Machine-learning estimates, not calculations

SrPd5(10-10) (P6/mmm) with a TiRu(110) (Pm-3m) overlayer; ML-r²SCAN+rVV10; work of separation 4.33 J/m²
BaMg2As2(0001) (P-3m1) with a silicon nitride (10-10) (P6_3/m) overlayer; ML-r²SCAN+rVV10; work of separation 1.89 J/m²
Pm-3m NbRh3(110) on Fd-3m LaRu2(110); ML-r²SCAN+rVV10; work of separation 4.72 J/m²
P6/mmm LaZn5(0001) on C2/m Pt3Si(11-1); ML-r²SCAN+rVV10; work of separation 3.75 J/m²
Ni2In3(01-11) (P-3m1) with a tantalum nitride (100) (Fm-3m) overlayer; ML-r²SCAN+rVV10; work of separation 1.74 J/m²
rubidium bromide (100) (Fm-3m) with an iron monosilicide (100) (P2_13) overlayer; ML-r²SCAN+rVV10; work of separation 0.42 J/m²
silicon(110) (Fd-3m) with a dititanium oxide (0001) (P-3m1) overlayer; ML-r²SCAN+rVV10 (remark: this method failed a lab check: work of separation); work of separation 3.98 J/m²
gallium germanium telluride (0001) (R-3m) with a NaInSe2(10-11) (R-3m) overlayer; ML-r²SCAN+rVV10; work of separation 0.22 J/m²
thorium monotelluride (110) (Pm-3m) with a scandium antimonide (100) (Fm-3m) overlayer; ML-r²SCAN+rVV10; work of separation 1.14 J/m²
I4/mcm Co2B(101) on P42/mnm SnO2(110); ML-r²SCAN+rVV10 (remark: this method failed a lab check: work of separation); work of separation 1.67 J/m²
magnesium bismuthate (100) (P4_2/mnm) with a zirconium monotelluride (10-11) (P-6m2) overlayer; ML-r²SCAN+rVV10 (remark: this method failed a lab check: work of separation); work of separation 5.87 J/m²
Fd-3m Si(110) on Pm-3m KMgF3(100); ML-r²SCAN+rVV10; work of separation 0.31 J/m²
yttrium diboride (10-11) (P6/mmm) with a ruthenium diboride (110) (Pmmn) overlayer; ML-r²SCAN+rVV10; work of separation 3.36 J/m²
niobium disilicide (0001) (P6_222) with a VNi3(112) (I4/mmm) overlayer; ML-r²SCAN+rVV10; work of separation 5.24 J/m²
potassium trisulfide (110) (Cmc2_1) with a ThNi2(10-10) (P6/mmm) overlayer; ML-r²SCAN+rVV10 (remark: this method failed a lab check: work of separation); work of separation 1.7 J/m²
Fe(110) on Ru-ended RuSi(111) (caesium chloride structure); ML-r²SCAN+rVV10 (remark: this method has passed no lab check, and failed one on pairs that react); work of separation 3.84 J/m²
sodium oxide (110) (antifluorite structure)/magnesium(0001) interface; ML-r²SCAN+rVV10 (remark: this method failed a lab check: a work of adhesion's change between two substrates); work of separation 1.02 J/m²
thorium oxysulfide (001) (P4/nmm) with a copper monotelluride (001) (Pmmn) overlayer; ML-r²SCAN+rVV10 (remark: this method failed a lab check: work of separation); work of separation 0.36 J/m²
Ba2ZrO4(001) (I4/mmm) with a nickel monoaluminide (111) (Pm-3m) overlayer; ML-r²SCAN+rVV10 (remark: this method failed a lab check: work of separation); work of separation 1.11 J/m²
Pd7Se4(010) (P2_12_12) with a Nb3Pt(100) (Pm-3n) overlayer; ML-r²SCAN+rVV10; work of separation 4.09 J/m²
calcium chloride (100) (Pnnm) with a gallium(111) (Cmce) overlayer; ML-r²SCAN+rVV10 (remark: this method failed a lab check: work of separation); work of separation 0.31 J/m²
LaNi2(111) (Fd-3m) with a titanium digermanide (001) (Fddd) overlayer; ML-r²SCAN+rVV10; work of separation 2.81 J/m²